ThMnAlH2 [P63/mmc], (10-12) surface
functional: ML-r²SCAN
work function: 3.58 eV

In$_{2}$CdGeAs$_{4}$ [#121], temperature: 300
functional: ML-r²SCAN
mean lattice thermal conductivity with one isotope of each element at 300 K by the Boltzmann equation in r2SCAN: 10.3 W/(m K)

Lu$_{6}$TeO$_{12}$ [#148]
functional: ML-r²SCAN
estimated band gap: 3.45 eV

melt-quenched amorphous (SnO$_{2}$)$_{0.712}$(In$_{2}$O$_{3}$)$_{0.13}$(ZnO)$_{0.158}$
functional: ML-r2SCAN+rVV10
remark: a learned potential made the glass
Young's modulus: 121 GPa